- Bi4BaO7 (P-31m): ML-r2SCAN+U bulk modulus K 30.7 GPa
- Ca12Mn3CuAg4F37 (P-1): ML-r2SCAN+U bulk modulus K 75 GPa
- Mo4K3O12 (Im-3m): ML-DFT-r2SCAN bulk modulus K 218 GPa
- In2TeO5 (C2/m): ML-r2SCAN+rVV10 bulk modulus K 85 GPa
- Ba2Ge3O8 (C2/m): ML-DFT-r2SCAN bulk modulus K 119 GPa
- ZrMnSn (R-3m): ML-DFT-r2SCAN bulk modulus K 90 GPa
- TiGaLaSrO6 (R3): ML-DFT-r2SCAN bulk modulus K 177 GPa
- CrHf8C9 (I4/mmm): ML-DFT-r2SCAN bulk modulus K 244 GPa
- Mn2Cu2BaO7 (Pnma): ML-DFT-r2SCAN bulk modulus K 136 GPa
- Pd4Cu2Ga15Y3 (Cmm2): ML-DFT-r2SCAN bulk modulus K 101 GPa
- Al2Ge2Te7 (Fdd2): ML-DFT-r2SCAN bulk modulus K 18.1 GPa
- CoCu2Ga2 (Fmm2): ML-DFT-r2SCAN bulk modulus K 144 GPa
- BaPbCeBiO6 (P-1): ML-r2SCAN+rVV10 bulk modulus K 109 GPa
- Ru4TaSe (P-3m1): ML-DFT-r2SCAN bulk modulus K 91 GPa
- Pd2Ag16Ni27Nb6La3 (R-3m): ML-DFT-r2SCAN bulk modulus K 139 GPa
- Mn13Si2 (P-1): ML-DFT-r2SCAN bulk modulus K 80 GPa